crystal & space group & theory & result \\
\hline
Au$_{3}$Pt$_{4}$ZnLa$_{3}$Ca & P23 & ML-DFT (r2SCAN) & visible transmittance T$_{vis}$ at a film thickness of 10 nm 32.1 % \\
Mg$_{2}$Ge$_{3}$O$_{8}$ & R$\bar{3}$m & ML-r²SCAN+U & net spin moment 0.000 μB/atom \\